Surrogate-model predictions

I4/mmm Hf₃Te₂(001)/P4̄m2 InGaAs₂(001) [zincblende (100)] junction | ML-r2SCAN+rVV10 (remark: this method failed a lab check: work of separation) | ideal work of separation 0.4 J/m²
Fd3̄m YNi₂(100)/R3̄c LaAlO₃(011̄2) junction | ML-r2SCAN+rVV10 (remark: this method failed a lab check: work of separation) | ideal work of separation 1.9 J/m²
Fdd2 PtF4(110) on Fdd2 PdF4(110) | ML-r2SCAN+rVV10 | ideal work of separation 1.6 J/m²
CoAl(110) on MoO2(100) (tugarinovite structure) | ML-r2SCAN+rVV10 (remark: this method has passed no lab check, and failed one on pairs that react) | ideal work of separation 2.2 J/m²